Estimates, from a fitted model

Columns: ML-estimated bandgap [eV]; ML-estimated average atomic volume [Å³]; ML-estimated enthalpy of formation ΔH_f [eV/at.]; ML-estimated linear coefficient of thermal expansion [ppm/°C]; ML-estimated Debye temperature [K]
SrNa₂Se₄Ge is 2.72 26.2 -1.25 23.4 212
GaTlHg₂Se₄ is 1.43 27.0 -0.41 11.1 140
YZnAs0.85P0.15O is 1.86 17.18 -2.03 12.5 336
C₂Cl₂O is 3.90 18.93 -0.33 33.7 179
Ba2YVO6 is 2.74 15.34 -3.29 7.8 426
Tl10Cd3Cl16 is 3.64 28.7 -1.15 28.1 135
PbS₃Tl₄ is 0.85 27.5 -0.38 21.4 122
K2Si2Hg3S8 is 2.87 25.1 -0.79 18.8 183